Learned estimates of DFT results for known or invented materials:

ML-HSE06 with spin–orbit coupling gives the Si0.78125Ge0.21875/Al0.125Ga0.875As heterojunction (substrate: GaAs(001)) (remark: this method failed a lab check) a hole barrier from the first layer into the second of 0.11 eV.
an ML model of a dielectric-dependent hybrid with spin–orbit coupling predicts that the sodium antimonate/NaTa0.5Sb0.5O3 heterojunction (substrate: PbTiO3(001)) (remark: this method failed a lab check) has an electron barrier from the first layer into the second of 2.03 eV.
ML-r2SCAN gives Be3Si9B36C [R3m] a shear modulus of 146 GPa.
ML-r2SCAN+rVV10 with HSE06 band edges gives Fm-3m Ag(110) on Pnna GeAsSe(001) (remark: this method failed a lab check) an electron barrier of 0.63 eV.
ML-r2SCAN predicts that the LaMg2CrGa3N7(20-1) surface [C2/c, #15] has an ionization energy of 3.39 eV.
ML-r2SCAN predicts that Tl2Hg3S4 [P-6m2, #187] has a bulk modulus of 24.4 GPa.
ML-r2SCAN gives a-B23.2Sn15.5O52.1N9.2 (remark: a learned potential made the glass) a static dielectric constant of 10.5.
ML-r2SCAN+rVV10 gives the YSiS3(0001) surface [R-3, #148] an ionization energy of 6.68 eV.
ML-r2SCAN+rVV10 predicts that a-Hf18.7Nb12.5O68.8 (remark: a learned potential made the glass) has a Young's modulus of 115 GPa.
ML-r2SCAN+U gives Fe2(OH)3F [Pm, #6] a hole mass of 14.0 m_e.
ML-r2SCAN+rVV10 predicts that P6_3mc cadmium sulfide (0001)A covered by Pbcn dimolybdenum carbide (111) (remark: this method failed a lab check) has a work of separation of 2.41 J/m².
ML-r2SCAN+rVV10 gives KNaGdScS4 [P2_1/c, #14] (remark: without LO-TO splitting) a highest zone-center phonon frequency of 326 cm-1.